These calculated values have been blurred a little, so none is exact

| Crystal | Space group | Case | Method | Remark | Result |
|---|---|---|---|---|---|
| monoclinic HfO2 | P21/c | complex of a single N atom replacing O and a single Sn atom replacing Hf at nearest-neighbour separation | approximate HSE06 | - | binding energy (positive if they attract) (Fermi level at mid-gap) 0.27 eV |
| silicon | - | Ga_Si-N_Si complex | approximate HSE06 | - | neutral complex dissociation energy 1.93 eV |
| beta-Ga2O3 | C2/m | Li_Ga-Si_Ga pair | approximate HSE06 | - | binding energy (positive if they attract) (Li_Ga(-2) + Si_Ga(+1) → Li_Ga–Si_Ga(-1)) 0.83 eV |
| wurtzite GaN | - | C_N-Li_Ga complex | approximate HSE06 | C_N–Li_Ga(+3) can rearrange into a lower defect; C_N–Li_Ga can rearrange into a lower defect; the host may rearrange around C_N(+3) | complex binding energy, C_N(+3) + Li_Ga(0) → C_N–Li_Ga(+3) 6.23 eV |
| rutile SnO2 | P42/mnm | F_O-In_Sn complex | approximate HSE06 | - | complex binding energy for total charge +1 0.29 eV |
| 4H-SiC | P63mc, No. 186 | vanadium replacing Si complexed with F in an interstitial position | approximate hybrid DFT (HSE06) | - | binding energy for (vanadium_Si–F_i)⁺¹ from vanadium_Si⁰ + F_i⁺¹ (> 0 is attractive) 1.27 eV |